A fitted model's guesses

We ran ML-r²SCAN on the (001) orthorhombic LuCo3P2 surface (Pmmn) and found that its specific surface energy is 1.91 J/m2.